Estimates, from a fitted model

# ML-estimated band gap [eV]; ML-estimated volume per atom V₀ [Å³/atom]; ML-estimated thermal conductivity [W/(m K)]; ML-estimated Hill shear modulus [GPa]
Ba1.3Eu0.001ClI0.699 is 2.05, 36.6, 2.06, 11
Dy3Fe0.04Ga0.96O6 is 4.69, 13.43, 3.82, 67
WO₂.₉Se₀.₁ is 2.36, 14.28, 4.51, 58
Y₄Ti₀.₉₇Ir₀.₀₃Se₄O₄ is 0.26, 18.94, 1.81, 37
Li₂HfN₂ [P3̄m1, #164] is 2.68, 10.06, 10.4, 110
As₀.₉₅InSb₀.₀₅ is 0.36, 28.2, 11.6, 28
Li₄PbSe₃ is 1.85, 20.7, 1.39, 22
Sr₂LuTaO₆ is 4.67, 13.79, 2.91, 80
NaTa₄Tl₃P₂O₁₇ is 3.72, 14.55, 1.21, 47
K₁₄ZnSi₁₆ is 1.71, 30.8, 1.21, 9
SrScAgS₃ is 2.31, 21.2, 1.30, 34
P₀.₀₆Sb₁.₉₄TeS₆ is 1.55, 25.4, 1.02, 13
Ba₄Ga₅CuTe₁₂ is 0.92, 33.3, 0.66, 16
CuGeCS₄ is 2.11, 21.6, 1.83, 11
NaDy₀.₈₅Er₀.₁₅S₂ is 3.73, 22.6, 2.71, 32
GdTmS₃ is 2.20, 22.4, 1.26, 37
Sb₃I₀.₉₅Br₀.₀₅O₄ is 2.55, 20.4, 1.34, 18
NdCrSe3 is 0.72, 21.6, 1.48, 40
BrO₂PPb is 3.49, 19.01, 0.90, 20
Si₀.₄CdAs₂Sn₀.₆ is 0.69, 25.9, 2.92, 28
SrBClO₂ is 6.48, 15.87, 2.12, 27
Na₂Mg(GeS₃)₂ [I4/mcm, #140] is 2.97, 23.0, 1.34, 14
ordered RbTe₀.₅S₁.₅ is 2.26, 32.7, 0.70, 7.7
Er(AgSe)3 is 1.07, 22.9, 0.446, 20
Ag2As1.4P0.6PbO7 is 3.00, 14.01, 0.76, 21
SrAgCO₃F is 4.23, 14.32, 1.18, 21
KSrLaS3 is 3.71, 28.3, 2.13, 23
PtSe₁.₄S₀.₆ is 0.83, 19.72, 7.5, 31
RbTa₃(SeO₆)₂ is 3.93, 15.17, 2.03, 38
Li13P4I3N10 is 4.45, 12.89, 2.67, 39
K3Bi2Br9 is 2.63, 35.9, 0.331, 6.8
Rb₃Ta₂Ag₃O₈ is 3.02, 18.39, 1.07, 18